{"formula": "amorphous Si31.1Sc3.3La2.2O49.5N14", "xc": "ML-HSE06", "remark": "a learned potential made the glass", "predicted gap with tail states [eV]": 4.59}